The numbers that follow are not calculations or measurements: all are machine-learned estimates of what the specified method would give. Some random noise has been added.

Density functional theory with ML-predicted DFT (r2SCAN) puts the minimum segregation energy (interface minus semiconductor interior, at the most favourable site) for the Zn_Si substitutional defect at the junction of Au$_{2}$Ga and Si(001) (remark: an idealized interface) at -1.52 eV.
Note that the ML-predicted DFT (r2SCAN) segregation energy (dopant energy at the best interface site minus that inside the semiconductor) for the C_Si substitutional defect at the Si$_{3}$Ge(001) face beneath a layer of amorphous Al$_{0.5}$Ca$_{0.5}$O$_{0.91}$N$_{0.23}$ (remark: an idealized interface; a learned potential made the glass) is -1.0 eV.
Using ML-predicted DFT (r2SCAN), we find that the interfacial dopant segregation energy for an extra vanadium atom between lattice sites at the Si(001) face beneath a layer of amorphous Zn$_{0.7}$Zr$_{0.3}$O$_{1.3}$ (remark: an idealized interface; a learned potential made the glass) is about 0.0 eV.
Applied to the Mg_Si substitutional defect in the interfacial region of Ti$_{2}$Pd/Si(110) (remark: an idealized interface), ML-predicted DFT (r2SCAN) gives the interfacial segregation energy (energy at the preferred interface site, taking the semiconductor interior as zero) as -3.0 eV.
Entry for one platinum atom in an interstitial position at the boundary between Si(110) and a film of Be$_{5}$Au (relaxed from COD 1510596) (remark: an idealized interface): ML-predicted DFT (r2SCAN) bulk-to-interface transfer energy (dopant energy at the best interface site minus that in the semiconductor) = -2.4 eV.
The ML-predicted DFT (r2SCAN) segregation energy per atom (most stable interface position minus a position inside the semiconductor) for substitutional magnesium in the interfacial region of PtSi/SiGe(110) (remark: an idealized interface) is -2.3 eV.
Note that the ML-predicted DFT (r2SCAN) energy of segregation (dopant at the optimal interface site minus dopant in the semiconductor) for one boron atom in place of a host Ge atom sitting between the Ru film and the Ge(001) surface (remark: an idealized interface) is -0.44 eV.
The ML-predicted DFT (r2SCAN) functional places the interface segregation energy (referenced to the dopant inside the semiconductor, negative if the best interface site attracts it) for a single copper interstitial at the interface of Ge(001) with an overlayer of Ca$_{5}$Ge$_{3}$ (remark: an idealized interface) at -0.9 eV.
This section concerns MoSi$_{2}$ (MoSi2 type) on Ge(111) with the As_Ge substitutional defect at the interface (remark: an idealized interface), whose segregation energy per dopant atom in ML-predicted DFT (r2SCAN) is about -1.0 eV.
For the dopant segregation energy for fluorine at an interstitial site at the interface of Zn (hcp) on Ge(001) (remark: an idealized interface), the ML-predicted DFT (r2SCAN) value is about -1.4 eV.
According to ML-predicted DFT (r2SCAN), the dopant segregation energy (positive if the dopant prefers the semiconductor interior to every interface site) for the TiNi$_{2}$Ga/Si(111) heterointerface hosting a single gallium atom replacing Si (remark: an idealized interface) equals -1.1 eV.
For the Sc_i defect placed at the amorphous Zr$_{0.7}$La$_{0.3}$O$_{1.85}$-on-Si(001) interface (remark: an idealized interface; a learned potential made the glass), the ML-predicted DFT (r2SCAN) segregation energy (dopant energy at the best interface site minus that inside the semiconductor) is about -3.49 eV.
We consider a single nitrogen interstitial at the CoSi$_{2}$ (fluorite type)/Ge(111) interface (remark: an idealized interface), for which the ML-predicted DFT (r2SCAN) minimum segregation energy (interface minus semiconductor interior, at the most favourable site) is about -1.7 eV.
Evaluating the best-site segregation energy (interface minus semiconductor interior) for a single tellurium atom replacing Si located at the Si(111)/ZrAs boundary (remark: an idealized interface) with ML-predicted DFT (r2SCAN) gives about -0.90 eV.
At the ML-predicted DFT (r2SCAN) level, the segregation energy (final minus initial energy as the dopant leaves the semiconductor interior for the best interface site) for an interface between Ir and SiGe(110) containing a single sodium interstitial (remark: an idealized interface) is about -1.7 eV.
